Estimated by a model fitted to DFT

compound & functional & remark & work of separation [J/m²] \\
\hline
tetragonal Sr$_3$Ti$_2$O$_7$ (001) covered by tetragonal Rb$_2$HgO$_2$ (001) & surrogate r2SCAN+rVV10 & - & 0.66 \\
cubic KMgF$_3$ (100) covered by hexagonal MoN (10$\bar{1}$0) & surrogate r2SCAN+rVV10 & this method failed a lab check: work of separation & 0.88 \\